Surrogate-model predictions

Zn(0001) deposited on Co-terminated CoSi(111) was studied in ML-predicted r2SCAN+rVV10 (remark: this method has passed no lab check, and failed one on pairs that react), where its work of interfacial separation per unit area equals 2.05 J/m².
Within ML-predicted r2SCAN+rVV10, RbAu(110) covered by LiAlGe(110) is found to have an interface separation energy of 0.93 J/m².
Within ML-predicted r2SCAN+rVV10, IrSi(010) covered by Ir(100) is found to have an interface separation energy of 4.78 J/m².
4H SiC(10-10) covered by TiH2(101) was studied in ML-predicted r2SCAN+rVV10 (remark: this method failed a lab check: work of separation), where its interface separation energy equals 2.59 J/m².
Within ML-predicted r2SCAN+rVV10, GaF3(01-12) covered by YIr2(111) (remark: this method failed a lab check: work of separation) is found to have an interface separation energy of 2.41 J/m².
I4/mmm In(001) on P3121 GeO2(01-11) was studied in ML-predicted r2SCAN+rVV10 (remark: this method failed a lab check: work of separation), where its interface separation energy equals 1.94 J/m².
SrZnF4(001) covered by cubic ZnS(110) was studied in ML-predicted r2SCAN+rVV10, where its interface separation energy equals 0.64 J/m².
Within ML-predicted r2SCAN+rVV10, Ca(111) covered by Rh2P(110) is found to have an interface separation energy of 2.9 J/m².
Pnma Ni3B(001) on Fm-3m Pt(111) was studied in ML-predicted r2SCAN+rVV10, where its interface separation energy equals 4.69 J/m².
Within ML-predicted r2SCAN+rVV10, Pm-3m MgPd(111) on P21/m ZrTe3(001) is found to have an interface separation energy of 1.35 J/m².
Within ML-predicted r2SCAN+rVV10, MgBe2N2(0001) covered by TmTl(111) (remark: this method failed a lab check: work of separation) is found to have an interface separation energy of 1.15 J/m².
Within ML-predicted r2SCAN+rVV10, Cr(110) deposited on RuO2(101) (remark: this method has passed no lab check, and failed one on pairs that react) is found to have a work of interfacial separation per unit area of 4.46 J/m².
SiC(100) (F-43m) covered by PdHg(111) was studied in ML-predicted r2SCAN+rVV10 (remark: this method failed a lab check: work of separation), where its interface separation energy equals 3.8 J/m².
Within ML-predicted r2SCAN+rVV10, CsO(010) covered by Mg4Nb2O9(0001) is found to have an interface separation energy of 1.19 J/m².
Within ML-predicted r2SCAN+rVV10, Hf(10-11) covered by TaTe2(20-1) is found to have an interface separation energy of 2.04 J/m².
Within ML-predicted r2SCAN+rVV10, Ru7B3(10-10) covered by In(110) is found to have an interface separation energy of 2.85 J/m².
Within ML-predicted r2SCAN+rVV10, P-421c Pd4Se(001) on Fm-3m Cu(111) is found to have an interface separation energy of 3.27 J/m².
ZrMo2(100) covered by ScAl3(100) was studied in ML-predicted r2SCAN+rVV10, where its interface separation energy equals 3.82 J/m².
Within ML-predicted r2SCAN+rVV10, hexagonal CdS(10-10) covered by BaGeF6(11-20) is found to have an interface separation energy of 0.31 J/m².
InTaO4(010) covered by Ti(0001) was studied in ML-predicted r2SCAN+rVV10 (remark: this method failed a lab check: work of separation), where its interface separation energy equals 3.62 J/m².
V8N(110) covered by Cr3C2(001) was studied in ML-predicted r2SCAN+rVV10, where its interface separation energy equals 5.16 J/m².
Within ML-predicted r2SCAN+rVV10, ScSb(100) covered by MoGe2(001) is found to have an interface separation energy of 1.78 J/m².
Within ML-predicted r2SCAN+rVV10, MgAl2O4(100) covered by Pb(100) (remark: this method failed a lab check: work of separation) is found to have an interface separation energy of 0.83 J/m².
Within ML-predicted r2SCAN+rVV10, NiAl(110) covered by PtSn(10-10) is found to have an interface separation energy of 2.29 J/m².